Estimates, from a fitted model

If I recall correctly, K₃IrCl₆ has an ML-estimated C11 of 32.4 GPa.